Rough figures, taken from calculations and perturbed at random

With approximate HSE, we obtain for Si on C's site next to a vacancy of C in C (space group Fd-3m) a (0/+) defect level above the top of the valence band of 0.41 eV.
Calculations on the complex formed by a carbon atom occupying an aluminum lattice site and a hafnium atom occupying an aluminum lattice site in sapphire (alumina) with approximate HSE (remark: C_Al–Hf_Al(0) has rearranged away from the named sites; C_Al–Hf_Al(-2) has rearranged away from the named sites) yield a (2−/0) defect level above the top of the valence band of 5.8 eV.
With approximate HSE, we obtain for a vacant oxygen site in cubic scandium oxide a (+/2+) defect level above the top of the valence band of 3.18 eV.
With approximate HSE, we obtain for the complex formed by an aluminum atom occupying a zinc lattice site and a nitrogen atom occupying a tellurium lattice site in zinc-blende ZnTe (remark: at or just beyond a band edge in HSE06) a (−/0) defect level above the top of the valence band of 2.5 eV.